Formula & Symmetry & Theory & Elastic constant (C44) [GPa] \\
\hline
Hg2CrO4 & C2/c & ML-r²SCAN & 14.1 \\
TaPdGe2As2 & P4mm & ML-r²SCAN & 54.4 \\
LaPdGa & Pnma & ML-r²SCAN & 32.4 \\
CrSn2Se4 & Pbam & ML-r²SCAN & 14.0 \\
Mg14ZnGa & P-6m2 & ML-r²SCAN & 22.4 \\
SrPd2Ag3 & P6/mmm & ML-r²SCAN & 37.5 \\
Dy5NiSe2 & Pbam & ML-r²SCAN+rVV10 & 39.2 \\
Bi2CuInO6 & Pbam & ML-r²SCAN & 48.2 \\